ML estimates (not simulated directly).

With ML-r2SCAN+rVV10 with HSE06 band edges, we obtain for the Ru (0001)/ML MoSSe (Se side down) junction (remark: this method failed a lab check) an electron injection barrier of 0.93 eV.